Machine-learning estimates, not calculations

monoclinic ZrO2 (space group P21/c), Ta_Zr-Ta_Zr pair | surrogate HSE06 | complex binding energy for total charge -1 0.18 eV
rock-salt MgO, Li in place of one Mg atom next to Lu on the Mg site | surrogate HSE06 | neutral complex dissociation energy 6.63 eV
3C-SiC, Mn(C) diffusing via V(C) with charge +1 | surrogate r2SCAN | migration enthalpy 5.62 eV
crystalline InGaZnO4, with Ga and Zn ordered in rows, Nb on Zn's site next to Sc on Zn's site | surrogate HSE06 (remark: shallow levels aren't counted) | +4/+3 level relative to the VBM 1.91 eV
Hf0.5Zr0.5O2 in hafnia's polar orthorhombic form, with Hf and Zr in alternate (001) planes, O atom at an interstitial site beside Si substituting for Hf | ML-estimated HSE06 (remark: shallow levels aren't counted) | ε(+2/+1) referenced to the valence band edge 1.07 eV
monoclinic HfO2, Se at a site normally held by O with a single Ba atom replacing Hf as its nearest neighbour | estimated HSE06 (remark: shallow levels aren't counted) | thermodynamic charge transition level (+2/0) from the valence band 2.06 eV
α-Al2O3, complex of the W-on-Al substitution and interstitial O at nearest-neighbour separation | estimated HSE06 | energy released by the reaction W_Al(+3) + O_i(0) → W_Al–O_i(+3) 0.09 eV
hexagonal BN, single Cl atom replacing N adjacent to a single Mg atom replacing B | ML-predicted HSE06 (remark: shallow levels aren't counted) | 0/-1 thermodynamic level (from VBM) 4.85 eV